Estimates, from a fitted model

For each compound: ML-estimated electrical resistivity [μΩ cm]; ML-estimated formation energy [eV/atom]; ML-estimated H_V [gigapascals]
NdRu4Ba12, 150, -0.05, 1.02
CeZr2Sb2, 100, -0.97, 4.12
RbSc2Se2 (No. 139), 120, -1.55, 2.38
HoFe4As12, 310, -0.37, 7.6
PrNi3C, 80, -0.35, 5.6
Al8Ir2S (No. 136), 120, -0.67, 7.1
Bi2Ag, 53, 0.04, 1.30
Hf6Sb2Pd, 90, -0.63, 6.3
NbNiSi, 140, -0.71, 10.7
Ce2GePd2, 130, -0.91, 4.24
YbNiBi, 100, -0.61, 2.79
CsFe2P2, 220, -0.57, 4.79
Ti0.96Mg0.04S, 110, -1.48, 4.92
Au5Zr, 38, -0.34, 2.57
CoAlSi, 45, -0.44, 9.9
FeSb, 260, -0.08, 4.76
Cr5Te3, 528, -0.22, 2.81
Mn2Sb5, 130, -0.11, 2.78
HoGa4Co, 29, -0.50, 4.78
Ca3Ni4Si4, 35, -0.60, 6.9
BI3Zr10, 110, -0.63, 5.2
Ba3Si16Co4 (No. 139), 66, -0.36, 9.0
CePO (No. 62), 350, -2.64, 7.3
ScAuSb, 62, -0.76, 3.63
BaFe2Sb0.91P1.09, 160, -0.68, 4.26
Na1.67Al0.98Si0.33Ga0.014, 110, -0.12, 2.34
SbNiScS, 90, -1.09, 4.40
ZrCoB, 63, -0.66, 16.0
Eu3Si2Pd7, 71, -0.85, 4.21
DyScSbP, 52, -1.45, 5.1
Pd2AgB, 15, -0.22, 4.77
YbPdAg, 18, -0.58, 2.63